{"formula": "I4/mmm Ba2HfS4(110) on Cmcm Ta3N5(001)", "xc": "ML-r2SCAN+rVV10", "remark": "this method failed a lab check", "work of separation [J/m²]": 1.0}
{"formula": "Fm3̄m PbSe (100) on C2/m Ga₂O₃ (100)", "xc": "ML-r2SCAN+rVV10", "remark": "this method failed a lab check", "work of separation [J/m²]": 0.5}
{"formula": "P63/mmc Ti3Al(0001) on I41/a CaZnF4(101), fit 2", "xc": "ML-r2SCAN+rVV10", "remark": "this method failed a lab check", "work of separation [J/m²]": 2.2}
{"formula": "R3̄m Bi₂Te₃ (0001) on Pnma TiB (001)", "xc": "ML-r2SCAN+rVV10", "remark": "this method failed a lab check", "work of separation [J/m²]": 1.8}